| crystal | symmetry | functional | result |
|---|---|---|---|
| cubic VSnO3 | Pm-3m | ML-r2SCAN+U | colour CIELAB (L*) 49.2 |
| rhombohedral PbSnNa2Br6 | R3 | ML-r2SCAN+rVV10 shifted to the HSE06 gap | onset of direct absorption at 1 per μm 3.44 eV |